{"formula": "β-(Al0.375Ga0.625)2O3/β-Al1.25In0.5Ga0.25O3 heterostructure, pseudomorphic on β-Al0.25In0.25Ga1.5O3(010)", "xc": "an ML model of a dielectric-dependent hybrid + spin-orbit coupling", "remark": "this method failed a lab check", "electron barrier from the first layer into the second [eV]": -0.31}
{"formula": "LaGaO3/CaSnO3 heterostructure, pseudomorphic on PbZr0.5Ge0.5O3(001)", "xc": "an ML model of a dielectric-dependent hybrid + spin-orbit coupling", "remark": "this method failed a lab check", "electron barrier from the first layer into the second [eV]": -1.49}
{"formula": "Ba0.5Ca0.5Sn0.5Ti0.5O3/LaScO3 heterostructure, pseudomorphic on CaSnO3(001)", "xc": "an ML model of a dielectric-dependent hybrid + spin-orbit coupling", "remark": "this method failed a lab check", "electron barrier from the first layer into the second [eV]": 1.57}
{"formula": "Ba0.5Ca0.5TiO3/NaSbO3 heterostructure, pseudomorphic on NdGaO3(001)", "xc": "an ML model of a dielectric-dependent hybrid + spin-orbit coupling", "remark": "this method failed a lab check", "electron barrier from the first layer into the second [eV]": -0.97}
{"formula": "Sr0.5Pb0.5Ti0.75Ge0.25O3/NaSbO3 heterostructure, pseudomorphic on NaTa0.5Sb0.5O3(001)", "xc": "an ML model of a dielectric-dependent hybrid + spin-orbit coupling", "remark": "this method failed a lab check", "electron barrier from the first layer into the second [eV]": -1.05}
{"formula": "CaZrO3/PbTiO3 on AgNbO3(001)", "xc": "an ML model of a dielectric-dependent hybrid + spin-orbit coupling", "remark": "this method failed a lab check", "electron barrier from the first layer into the second [eV]": -2.25}
{"formula": "β-Al0.75In0.25GaO3/β-(Al0.625Ga0.375)2O3 heterostructure, pseudomorphic on β-Al0.75Ga1.25O3(010)", "xc": "an ML model of a dielectric-dependent hybrid + spin-orbit coupling", "remark": "this method failed a lab check", "electron barrier from the first layer into the second [eV]": 0.87}
{"formula": "PbHf0.75Sn0.25O3/Y0.5Bi0.5ScO3 heterostructure, pseudomorphic on BaSnO3(001)", "xc": "an ML model of a dielectric-dependent hybrid + spin-orbit coupling", "remark": "this method failed a lab check", "electron barrier from the first layer into the second [eV]": 0.78}
{"formula": "LaLuO3/KTa0.5Nb0.5O3 on SrHf0.75Sn0.25O3(001)", "xc": "an ML model of a dielectric-dependent hybrid + spin-orbit coupling", "remark": "this method failed a lab check", "electron barrier from the first layer into the second [eV]": -3.63}
{"formula": "Ca0.5Pb0.5HfO3/K0.5Na0.5TaO3 heterostructure, pseudomorphic on LaAl0.5Y0.5O3(001)", "xc": "an ML model of a dielectric-dependent hybrid + spin-orbit coupling", "remark": "this method failed a lab check", "electron barrier from the first layer into the second [eV]": -1.57}
{"formula": "NaTaO3/La0.5Bi0.5Al0.25Sc0.75O3 heterostructure, pseudomorphic on LaAlO3(001)", "xc": "an ML model of a dielectric-dependent hybrid + spin-orbit coupling", "remark": "this method failed a lab check", "electron barrier from the first layer into the second [eV]": 0.36}
{"formula": "β-Al0.25In0.25Ga1.5O3/β-Al1.5In0.25Ga0.25O3 heterostructure, pseudomorphic on β-AlGaO3(010)", "xc": "an ML model of a dielectric-dependent hybrid + spin-orbit coupling", "remark": "this method failed a lab check", "electron barrier from the first layer into the second [eV]": 1.03}
{"formula": "β-Al1.5In0.25Ga0.25O3/β-AlIn0.5Ga0.5O3 heterostructure, pseudomorphic on β-Ga2O3(−201)", "xc": "an ML model of a dielectric-dependent hybrid + spin-orbit coupling", "remark": "this method failed a lab check", "electron barrier from the first layer into the second [eV]": -0.71}
{"formula": "KTa0.25Sb0.75O3/LaSc0.75Y0.25O3 heterostructure, pseudomorphic on Ba0.5Sr0.5TiO3(001)", "xc": "an ML model of a dielectric-dependent hybrid + spin-orbit coupling", "remark": "this method failed a lab check", "electron barrier from the first layer into the second [eV]": 3.88}
{"formula": "Y0.5Bi0.5ScO3/SrSnO3 heterostructure, pseudomorphic on SrTiO3(001)", "xc": "an ML model of a dielectric-dependent hybrid + spin-orbit coupling", "remark": "this method failed a lab check", "electron barrier from the first layer into the second [eV]": -1.28}
{"formula": "KTa0.25Nb0.75O3/Sr0.5Pb0.5Sn0.75Ti0.25O3 heterostructure, pseudomorphic on BaHf0.75Sn0.25O3(001)", "xc": "an ML model of a dielectric-dependent hybrid + spin-orbit coupling", "remark": "this method failed a lab check", "electron barrier from the first layer into the second [eV]": 1.32}